Q: What does ML-r2SCAN shifted to the HSE06 gap give for Mg3 O14 Sn1 V4 (I4/mmm)?
A: The 589 nm absorption coefficient due to k-conserving transitions is 0.0 per μm.

Q: What does ML-r2SCAN shifted to the HSE06 gap give for Sr2InSbO6 (Fm-3m)?
A: The 589 nm absorption coefficient due to k-conserving transitions is 0.0 per μm.

Task: estimate the ML-r2SCAN shifted to the HSE06 gap result for N6 W1 Zr3 (Cmc21).
Answer: 589 nm absorption coefficient due to k-conserving transitions 0.0 per μm

Q: What does ML-r2SCAN+U shifted to the HSE06 gap give for Fe1 Ni2 O6 Ta1 (P21/m)?
A: The 589 nm absorption coefficient due to k-conserving transitions is 0.0 per μm.

Q: What does ML-r2SCAN+rVV10 shifted to the HSE06 gap give for Br4 Cu1 Rb2 (Pnma)?
A: The 589 nm absorption coefficient due to k-conserving transitions is 5.6 per μm.

Q: What does ML-r2SCAN shifted to the HSE06 gap give for Al1 Ba1 Nb1 O5 (Pnma)?
A: The 589 nm absorption coefficient due to k-conserving transitions is 0.0 per μm.

Task: estimate the ML-r2SCAN shifted to the HSE06 gap result for As2 Li1 O7 Rb3 (C2221).
Answer: 589 nm absorption coefficient due to k-conserving transitions 0.0 per μm

Q: What does ML-r2SCAN shifted to the HSE06 gap give for O34 Pd14 S5 (C2)?
A: The 589 nm absorption coefficient due to k-conserving transitions is 12.0 per μm.

Task: estimate the ML-r2SCAN+rVV10 shifted to the HSE06 gap result for Be1 Cd4 Te5 (R3m).
Answer: 589 nm absorption coefficient due to k-conserving transitions 2.7 per μm

Task: estimate the ML-r2SCAN shifted to the HSE06 gap result for Al2 Eu1 O6 Ti1 (R-3).
Answer: 589 nm absorption coefficient due to k-conserving transitions 7.7 per μm

Task: estimate the ML-r2SCAN+rVV10 shifted to the HSE06 gap result for Cr1 Hg8 P15 (P3m1).
Answer: 589 nm absorption coefficient due to k-conserving transitions 20.3 per μm

Task: estimate the ML-r2SCAN+U shifted to the HSE06 gap result for Cd6 Mn1 O8 (P3m1).
Answer: 589 nm absorption coefficient due to k-conserving transitions 2.7 per μm

Q: What does ML-r2SCAN shifted to the HSE06 gap give for Ac3 In4 La1 O12 (R-3m)?
A: The 589 nm absorption coefficient due to k-conserving transitions is 0.0 per μm.

Task: estimate the ML-r2SCAN shifted to the HSE06 gap + spin-orbit coupling result for Bi2(SeO4)3 (P21/c).
Answer: 589 nm absorption coefficient due to k-conserving transitions 0.0 per μm

Task: estimate the ML-r2SCAN shifted to the HSE06 gap result for Mg11 Mn2 N10 (Cm).
Answer: 589 nm absorption coefficient due to k-conserving transitions 8.5 per μm

Q: What does ML-r2SCAN+rVV10 shifted to the HSE06 gap give for H7 O4 Si8 Ta3 (P-1)?
A: The 589 nm absorption coefficient due to k-conserving transitions is 2.8 per μm.

Task: estimate the ML-r2SCAN+rVV10 shifted to the HSE06 gap result for Ge3 Ir7 S26 Sc7 (Pbcn).
Answer: 589 nm absorption coefficient due to k-conserving transitions 2.9 per μm

Task: estimate the ML-r2SCAN shifted to the HSE06 gap result for NaAcBe2Cl8 (P-3).
Answer: 589 nm absorption coefficient due to k-conserving transitions 0.0 per μm

Task: estimate the ML-r2SCAN+rVV10 shifted to the HSE06 gap result for Cs2 In1 Li1 Mg1 Sn3 (Cm).
Answer: 589 nm absorption coefficient due to k-conserving transitions 44.0 per μm

Q: What does ML-r2SCAN+rVV10 shifted to the HSE06 gap give for C2H9ClFeN3O3Te (P-1)?
A: The 589 nm absorption coefficient due to k-conserving transitions is 0.0 per μm.

Q: What does ML-r2SCAN+rVV10 shifted to the HSE06 gap give for Ag2HgSiTe4 (I-4)?
A: The 589 nm absorption coefficient due to k-conserving transitions is 14.5 per μm.

Q: What does ML-r2SCAN+U shifted to the HSE06 gap give for Co2 H3 Li1 O10 Te2 (C2/m)?
A: The 589 nm absorption coefficient due to k-conserving transitions is 0.0 per μm.

Task: estimate the ML-r2SCAN+rVV10 shifted to the HSE06 gap result for Br3 Li1 Sn1 (Pn-3).
Answer: 589 nm absorption coefficient due to k-conserving transitions 0.0 per μm

Task: estimate the ML-r2SCAN+U shifted to the HSE06 gap result for Cu2 F16 Li4 Ti1 Zr1 (P-1).
Answer: 589 nm absorption coefficient due to k-conserving transitions 0.0 per μm

Task: estimate the ML-r2SCAN shifted to the HSE06 gap result for Cu2 Hf1 O2 Se1 (P-1).
Answer: 589 nm absorption coefficient due to k-conserving transitions 0.9 per μm

Q: What does ML-r2SCAN shifted to the HSE06 gap give for Ca1 Ga1 Hf1 La1 O6 (Pc)?
A: The 589 nm absorption coefficient due to k-conserving transitions is 0.0 per μm.

Task: estimate the ML-r2SCAN+rVV10 shifted to the HSE06 gap result for Cd1 Cl6 U1 (R-3).
Answer: 589 nm absorption coefficient due to k-conserving transitions 0.0 per μm

Q: What does ML-r2SCAN+rVV10 shifted to the HSE06 gap give for Pa(OH)5·H2O (Cm)?
A: The 589 nm absorption coefficient due to k-conserving transitions is 0.0 per μm.

Task: estimate the ML-r2SCAN+rVV10 shifted to the HSE06 gap result for Br9 Cs1 Zr2 (P2/c).
Answer: 589 nm absorption coefficient due to k-conserving transitions 0.0 per μm

Q: What does ML-r2SCAN shifted to the HSE06 gap give for SrCa4B6Cl2O19 (Fdd2)?
A: The 589 nm absorption coefficient due to k-conserving transitions is 0.0 per μm.

Task: estimate the ML-r2SCAN shifted to the HSE06 gap result for O5 Pa1 Ta1 (C2/c).
Answer: 589 nm absorption coefficient due to k-conserving transitions 0.0 per μm

Task: estimate the ML-r2SCAN shifted to the HSE06 gap result for F8 In2 Sn1 (P-3m1).
Answer: 589 nm absorption coefficient due to k-conserving transitions 0.0 per μm